Surrogate-model predictions

P4/mbm V3B2(100) on Pnma PdSi(011) was studied in surrogate r2SCAN+rVV10, where its work of separation W_sep equals 4.43 J/m2. Within surrogate r2SCAN+rVV10, trigonal SnS2(0001) covered by hexagonal CuS(0001) (remark: this method failed a lab check: work of separation) is found to have a work of separation W_sep of 1.14 J/m2. Within surrogate r2SCAN+rVV10, orthorhombic Ru5Si3(110) covered by NiAs-type RhTe(10-10) is found to have a work of separation W_sep of 2.62 J/m2. orthorhombic Cu3Ge(100) covered by tetragonal Hf2Ge(112) was studied in surrogate r2SCAN+rVV10, where its work of separation W_sep equals 3.16 J/m2. B1 LuN(100) covered by tetragonal Ba2OTe(001) was studied in surrogate r2SCAN+rVV10, where its work of separation W_sep equals 0.42 J/m2. Within surrogate r2SCAN+rVV10, P4/mmm CoPt(101) on R-3m MgB9N(10-11) (remark: this method failed a lab check: work of separation) is found to have a work of separation W_sep of 3.59 J/m2. Al(001) on an Al-ended Nb2AlC(0001) substrate was studied in surrogate r2SCAN+rVV10 (remark: this method has passed no lab check, and failed one on pairs that react), where its work of separation W_sep equals 2.55 J/m2. cubic ZnFe2O4(111) covered by trigonal Ti2O(0001) was studied in surrogate r2SCAN+rVV10 (remark: this method failed a lab check: work of separation), where its work of separation W_sep equals 3.99 J/m2. Within surrogate r2SCAN+rVV10, orthorhombic Cu3Ge(001) covered by tetragonal MnAl(201) is found to have a work of separation W_sep of 2.61 J/m2. Within surrogate r2SCAN+rVV10, α-GaGeTe(0001) covered by cubic BAs(111)B is found to have a work of separation W_sep of 0.41 J/m2. Within surrogate r2SCAN+rVV10, rhombohedral NaErS2(10-14) covered by γ-Ni(100) (remark: this method failed a lab check: work of separation) is found to have a work of separation W_sep of 1.72 J/m2. P21/m In6S7(100) on P4/nmm LaCuOSe(100) was studied in surrogate r2SCAN+rVV10, where its work of separation W_sep equals 1.14 J/m2.